Surrogate-model predictions for possibly hypothetical materials (not first-principles results):

ML-r²SCAN run on Zn5N3 (space group R-3), (0001) surface finished: N adsorption energy (r2SCAN) = 1.5 eV
ML-HSE06+SOC run on In0.1875Al0.8125As0.6875Sb0.3125/In0.6875Ga0.3125As0.6875P0.3125 heterojunction grown on In0.5625Al0.4375As(001) (remark: this method failed a lab check) finished: conduction band offset (In0.6875Ga0.3125As0.6875P0.3125 relative to In0.1875Al0.8125As0.6875Sb0.3125) = -0.9 eV
ML-r2SCAN+rVV10 run on rhombohedral Te (space group R-3m), isolated Cu impurity finished: heat of solution ΔH_sol from the pure element = 0.3 eV
ML-HSE run on Y2V3CrF15 (space group P-62m) finished: optical dielectric constant = 2.4
ML-r²SCAN run on hexagonal Hf3Gd2Si (space group P63/mmc), (10-12) slab finished: O adsorption energy (r2SCAN) = -3.7 eV
ML-r²SCAN run on orthorhombic Ni8InTiMg2 (space group Pmma) finished: estimated band gap = 0.0 eV
ML-r2SCAN+U run on tetragonal Pt3Fe4O12 (space group P41), at 300 K finished: isotopically pure κph = 12 W/(m K)
ML-r²SCAN run on Hf16ScTi2Mo12N12O (space group P-31m) finished: estimated band gap = 0.0 eV